compound & functional & remark & Φ$_{Bn}$ [eV] \\
\hline
Au$_3$Cu on InAs(001) & ML-r2SCAN with HSE06 band edges & this method failed a lab check & -0.30 \\
PdSn on Si(001) & ML-r2SCAN with HSE06 band edges & this method failed a lab check & 0.63 \\
Mo2B on GaSb(110) & ML-r2SCAN with HSE06 band edges & this method failed a lab check & 0.24 \\
VPd2 on diamond(111) & ML-r2SCAN with HSE06 band edges & this method failed a lab check & 3.95 \\